Estimated by a model fitted to DFT

Within ML-estimated r2SCAN, interstitial rhenium ($\mathrm{Re_{i}}$) diffusion in ordered ferroelectric HZO (Pc, no. 7) (singly positive) is found to have a migration barrier of 2.21 eV. Vacancy-mediated tantalum diffusion on the germanium sublattice in germanium (doubly negative) was studied in ML-estimated r2SCAN, where its migration barrier equals 1.39 eV.